Machine-learning estimates for materials that may not exist

orthorhombic Ta12S3Cd (Pmmm) / ML-r2SCAN meta-GGA / interband ε2 (1.25 eV) 36.2